Formula, Symmetry, Functional, Interband contribution to ε2 at 5 eV
La8Co3PdAu4, "R-3m, #166", ML-r²SCAN, 6.16